Neural-network predictions for materials that may not exist (not calculations)

- Al₂Ta₃C (P4₁32), neutral carbon vacancy, C-rich chemical potentials: ML-r²SCAN formation energy 1.9 eV
- Zn₇Cu₂₂Ge₇Pd₄ (F222), neutral copper vacancy, Cu-rich chemical potentials: ML-r²SCAN formation energy 0.1 eV
- CuZr4N3 (I4/mmm), neutral N vacancy, N-rich: ML-r²SCAN formation energy 3.7 eV
- Al3In5O12 (Ia-3d), neutral O vacancy, O-rich: ML-r²SCAN formation energy 4.3 eV
- calcium metatantalate (Pbcn), neutral tantalum vacancy, Ta-rich chemical potentials: ML-r²SCAN formation energy 15.4 eV
- Mg₅Ag₃ (Ibam), neutral magnesium vacancy, Mg-rich chemical potentials: ML-r²SCAN formation energy 0.8 eV
- GaLa₃O₆ (Cmc2₁), neutral oxygen vacancy, O-rich chemical potentials: ML-r²SCAN formation energy 4.9 eV
- InW₄Ta₄Se (I4mm), neutral selenium vacancy, Se-rich chemical potentials: ML-r2SCAN+rVV10 formation energy 2.7 eV